crystal & symmetry & system & method & remark & result \\
\hline
ZnRhCoTi(311) surface & No. 216 & - & ML-DFT (r2SCAN) & - & E_vac − E_F 4.04 eV \\
W₁₃Ta₃Rb₃S₃₂ & No. 187 & - & ML-r2SCAN and r2SCAN+rVV10 & - & optical permittivity ε_opt 7.61 \\
Sn₂Ti₄Zr₃C₃O₂₂ & No. 216 & - & ML-hybrid DFT (HSE06) & - & predicted VBM–CBM gap 3.33 eV \\
W₂YTlO₈ & No. 15 & - & ML-DFT (r2SCAN) & - & elastic shear modulus 47.5 GPa \\
AuHf₃N & No. 221 & - & ML-hybrid DFT (HSE06) & - & predicted VBM–CBM gap 0.00 eV \\
Sb₃SeTe₂ & No. 164 & - & ML-DFT-LDA & - & bulk modulus B 43.0 GPa \\
RaAg2TiS4 & I222 & - & ML-DFT (r2SCAN) & - & clamped-ion permittivity ε_∞ computed with the r2SCAN functional 6.92 \\
Ga₇IrY₂Ge₄ & No. 113 & - & ML-DFT (r2SCAN) & - & enthalpy of formation -0.42 eV atom⁻¹ \\
Cd₈Ge₈PdSe₁₆ & No. 2 & - & ML-DFT (r2SCAN) & - & enthalpy of formation -0.44 eV atom⁻¹ \\
Au₄Pd₃Ca₂ & No. 155 & - & ML-DFT (r2SCAN) & - & plasma energy ħω_p 3.91 eV \\
Mg₁₂SbP₃I₈Cl₄ & No. 1 & - & ML-HSE06 with spin-orbit coupling where it matters & - & m_e* 0.40 m_0 \\
Hf2Zn & I4/mmm & - & ML-PBEsol+SOC & - & resistivity ρ at 300 K 34.0 μΩ cm \\
NdNa₃Br₆ & No. 148 & T = 300 K & ML-r2SCAN+rVV10 & - & lattice thermal conductivity κ_l in the absence of isotopic disorder 0.53 W/mK \\
C₅H₇N₃OS₂ & No. 2 & - & ML-hybrid DFT (HSE06) & - & predicted VBM–CBM gap 3.72 eV \\
Co(0001) on a 4H-type SiC(101̄0) substrate & - & - & ML-r2SCAN+rVV10 & this method failed a lab check & work of separation (WoS) 3.33 J m-2 \\
Rh₄Au₆Ru₅(0001) surface & No. 156 & - & ML-RPBE & - & E_ads(H) from RPBE 0.24 eV \\